ML-r2SCANh gives Tl₂SiO₃ (space group P1, #1) an electronic dielectric constant of 4.24.

ML-DFT-r2SCAN gives V₉Ag₃Se₈S₁₆ (space group Ima2, #46) a r2SCAN-calculated ε_inf of 11.2.

ML-DFT-r2SCAN predicts that MgN₂I₂ (space group C2/m, #12) has a r2SCAN-calculated ε_inf of 3.15.

ML-r2SCAN and r2SCAN+rVV10 gives InPS₄ (space group C2/m, #12) an electronic dielectric constant of 5.66.